# Surrogate-model predictions for materials that may not exist (not calculations)

Calculations on Al3Ba2Mg2Zn3 (space group Cmcm, #63) with ML-r2SCAN yield a ρ(300 K) of 47 uOhm cm. Calculations on GeIr2SbTaZr (space group P-4m2, #115) with ML-r2SCAN yield an ε∞ (r2SCAN) of 15.8.